Crystal & Functional & Remark & Result \\
\hline
β-Ga0.75Al1.25O3/β-In0.5Al1.5O3, (001) orientation, at the in-plane lattice constant of β-Al0.25Ga1.75O3 & an ML model of a dielectric-dependent hybrid + spin-orbit coupling & this method failed a lab check & VBO (β-Al1.25Ga0.75O3 − β-Al1.5In0.5O3) 0.0 eV \\
β-Ga1.75In0.25O3/β-Ga0.5Al1.5O3, (010) orientation, at the in-plane lattice constant of β-In0.25Ga1.75O3 & an ML model of a dielectric-dependent hybrid + spin-orbit coupling & this method failed a lab check & VBO (β-In0.25Ga1.75O3 − β-Al1.5Ga0.5O3) 0.1 eV \\
Na0.5K0.5TaO3/Pb0.5Ba0.5TiO3, (001) orientation, at the in-plane lattice constant of SrTiO3 & an ML model of a dielectric-dependent hybrid + spin-orbit coupling & this method failed a lab check & VBO (K0.5Na0.5TaO3 − Ba0.5Pb0.5TiO3) -1.3 eV \\
Bi0.5Y0.5InO3/KSb0.25Ta0.75O3, (001) orientation, at the in-plane lattice constant of KNb0.5Sb0.5O3 & an ML model of a dielectric-dependent hybrid + spin-orbit coupling & this method failed a lab check & VBO (Y0.5Bi0.5InO3 − KTa0.75Sb0.25O3) 1.1 eV \\
Bi0.5Y0.5ScO3/LaScO3, (001) orientation, at the in-plane lattice constant of K0.5Ag0.5NbO3 & an ML model of a dielectric-dependent hybrid + spin-orbit coupling & this method failed a lab check & VBO (Y0.5Bi0.5ScO3 − LaScO3) 0.9 eV \\
β-Al0.5In0.25Ga1.25O3/β-Ga1.5Al0.5O3, (001) orientation, at the in-plane lattice constant of β-Al1.5Ga0.5O3 & an ML model of a dielectric-dependent hybrid + spin-orbit coupling & this method failed a lab check & VBO (β-Al0.5In0.25Ga1.25O3 − β-Al0.5Ga1.5O3) 0.1 eV \\
BaHf0.25Zr0.75O3/SrHfO3, (001) orientation, at the in-plane lattice constant of Sr0.5Pb0.5HfO3 & an ML model of a dielectric-dependent hybrid + spin-orbit coupling & this method failed a lab check & VBO (BaZr0.75Hf0.25O3 − SrHfO3) 0.1 eV \\
Ca0.5Sr0.5HfO3/AgTaO3, (001) orientation, at the in-plane lattice constant of K0.5Ag0.5NbO3 & an ML model of a dielectric-dependent hybrid + spin-orbit coupling & this method failed a lab check & VBO (Sr0.5Ca0.5HfO3 − AgTaO3) -1.0 eV \\
LaScO3/Sr0.5Pb0.5HfO3 on Ba0.5Pb0.5TiO3(001) & an ML model of a dielectric-dependent hybrid + spin-orbit coupling & this method failed a lab check & VBO (LaScO3 − Sr0.5Pb0.5HfO3) -0.7 eV \\
SrSnO3/SrTiO3, (001) orientation, at the in-plane lattice constant of PbZr0.5Hf0.5O3 & an ML model of a dielectric-dependent hybrid + spin-orbit coupling & this method failed a lab check & VBO (SrSnO3 − SrTiO3) -1.0 eV \\
KTaO3/LaInO3, (001) orientation, at the in-plane lattice constant of KNbO3 & an ML model of a dielectric-dependent hybrid + spin-orbit coupling & this method failed a lab check & VBO (KTaO3 − LaInO3) -0.3 eV \\
β-In0.5Al0.5GaO3/β-In0.5Al1.5O3, (001) orientation, at the in-plane lattice constant of β-Al0.75In0.5Ga0.75O3 & an ML model of a dielectric-dependent hybrid + spin-orbit coupling & this method failed a lab check & VBO (β-Al0.5In0.5GaO3 − β-Al1.5In0.5O3) 0.5 eV \\
PbGeO3/LaScO3, (001) orientation, at the in-plane lattice constant of SrTiO3 & an ML model of a dielectric-dependent hybrid + spin-orbit coupling & this method failed a lab check & VBO (PbGeO3 − LaScO3) 0.6 eV \\
β-Ga2O3/β-Al0.75In0.5Ga0.75O3 on β-Al0.25In0.25Ga1.5O3(010) & an ML model of a dielectric-dependent hybrid + spin-orbit coupling & this method failed a lab check & VBO (β-Ga2O3 − β-Al0.75In0.5Ga0.75O3) 0.0 eV \\
BiGaO3/Na0.5K0.5NbO3, (001) orientation, at the in-plane lattice constant of K0.5Na0.5Ta0.5Nb0.5O3 & an ML model of a dielectric-dependent hybrid + spin-orbit coupling & this method failed a lab check & VBO (BiGaO3 − K0.5Na0.5NbO3) 0.8 eV \\
Bi0.5Y0.5GaO3/SrTiO3, (001) orientation, at the in-plane lattice constant of SrZrO3 & an ML model of a dielectric-dependent hybrid + spin-orbit coupling & this method failed a lab check & VBO (Y0.5Bi0.5GaO3 − SrTiO3) 0.3 eV \\